crystal; space group; system; method; remark; (+/0) level relative to the valence band maximum [eV]
KTlRe2O8; No. 31; thallium interstitial; ML-HSE06 hybrid DFT; further charges may be stable; 3.58
Sc4C3; I-43d; Sn on C's site; ML-HSE06 hybrid DFT; further charges may be stable; 0.06